To the reader: each result here is what a machine-learned model estimates the named functional would give, not a calculation or measurement. Some random noise has been added.

If you need the relaxed separation work for Co(0001)/TiO2-terminated cubic perovskite-structured SrTiO3(001) with hydrogen at a dose of 1.1e15 cm^-2 between film and substrate (remark: this method failed a lab check: a work of adhesion's change between two substrates), estimated r²SCAN+rVV10 gives 0.3 J m-2.
Note on lithiophosphate-structured Li3PO4(110) coated with CuAu(101), with oxygen at an areal density of 10.4 nm^-2 at the boundary (remark: not checked against measurements): work of separation (relaxed separated slabs minus the joined interface, per unit area, with the impurity on its preferred side) with estimated r²SCAN is about 0.4 J m-2.
For a system consisting of Pt(001) on orthorhombic perovskite-structured SrHfO3(001) with boron at 7.4 atoms per nm² trapped beneath the film (remark: this method failed a lab check: a work of adhesion's change between two substrates), the estimated r²SCAN+rVV10 relaxed adhesion energy (work per area to split the interface, minimized over which surface keeps the impurity) is about 2.1 J m-2.
For an overlayer of Ir(001) on rutile-structured IrO2(110) with boron at a dose of 2.5e14 cm^-2 at the buried interface (remark: not checked against measurements), estimated r²SCAN gives the work of separation as 2.03 J m-2.
In estimated r²SCAN+rVV10, the relaxed work of adhesion associated with a layer of Ni(111) on a substrate of ZrO2(111) (baddeleyite type) with boron at an areal density of 13.2 nm^-2 sandwiched between them (remark: this method failed a lab check: a work of adhesion's change between two substrates) is 1.2 J m-2.
Next is the Sc(0001)-on-sinoite-structured Si2N2O(110) interface carrying 3.0 atoms of chromium per square nanometre (remark: this method failed its lab check), where estimated r²SCAN+rVV10 puts the relaxed work of adhesion at about 2.5 J m-2.
If you need the work of adhesion (energy per area to part the interface into relaxed surfaces, leaving the impurity where the energy is lower) for Nb(110) on fluorite-structured BaF2(110) with 7.5e14 atoms/cm² of boron where the two meet (remark: this method failed a lab check: a work of adhesion's change between two substrates), estimated r²SCAN+rVV10 gives about 0.7 J m-2.
